{"compound": "Au2GeP2", "space_group": "I4_1md", "method": "ML-r2SCAN", "bulk modulus [GPa]": 86}